Rough figures, taken from calculations and perturbed at random.

According to approximate hybrid DFT (HSE06), the binding energy (positive if they attract) (between neutral defects) for the (Ge_Si–V_C) defect complex in 4H-SiC equals about 0.80 eV.
Q: What is the approximate hybrid DFT (HSE06) binding energy (positive if they attract) (between neutral defects) for the (Si_La–H_i) defect complex in hexagonal La2O3 (P-3m1)? A: 3.06 eV.
With exchange and correlation described by approximate hybrid DFT (HSE06), the binding energy (positive if they attract) (between neutral defects) for N on C's site next to a vacancy of C in 3C-SiC (F-43m) is 0.5 eV.
The entry for the (N_O–V_O) defect complex in zircon (ZrSiO4) records the approximate hybrid DFT (HSE06) binding energy (positive if they attract) (between neutral defects) as 1.33 eV.
Checked the approximate hybrid DFT (HSE06) binding energy (positive if they attract) (between neutral defects) for the (F_O–F_O) defect complex in zircon-type ZrSiO4 (remark: F_O–F_O(0) has rearranged away from the named sites; the host may rearrange around F_O–F_O(0)) and got about 1.91 eV.
Entry for the (N_O–Zn_Cu) defect complex in cuprite Cu2O: approximate hybrid DFT (HSE06) binding energy (positive if they attract) (between neutral defects) = about 1.17 eV.
